Surrogate-model predictions

According to estimated HSE06, a F interstitial paired with interstitial Si in α-quartz SiO2 in P3221 has an energy lowering upon pairing, F_i(-1) + Si_i(-1) → F_i–Si_i(-2) of -0.32 eV. According to ML-HSE06, a single Be interstitial adjacent to one Ag atom in place of a host Si atom in diamond cubic Si in Fd-3m has a E_B (neutral) of 1.58 eV. At the ML-predicted HSE06 level, the N_O-Co_i pair in β-Ga2O3 shows an association energy for N_O(-1) + Co_i(+2) → N_O–Co_i(+1) of 1.33 eV. At the ML-HSE06 level, a complex of Be at an Al site and an extra, interstitial Cu atom in α-Al2O3 shows a binding energy (positive if they attract) (Be_Al(-1) + Cu_i(-1) → Be_Al–Cu_i(-2)) of 0.29 eV. At the ML-HSE06 level, a nearest-neighbor pair of a N interstitial and a Be interstitial in monoclinic HfO2 shows a neutral complex dissociation energy of 2.8 eV. At the ML-estimated HSE06 level, O at a Zr site beside N at an O site in ZrSiO4 in I41/amd shows a binding energy of the pair in charge state 0 of 1.83 eV. According to ML-predicted HSE06, the nearest-neighbour configuration of As on the N sublattice and a single P atom replacing Al in wurtzite AlN in P63mc has a pair binding energy at total charge 0 of 1.3 eV. According to estimated HSE06, a Mg_Ga substitution paired with a N atom at an interstitial site in zinc-blende GaAs in F-43m has a binding energy in the neutral charge state of 1.08 eV.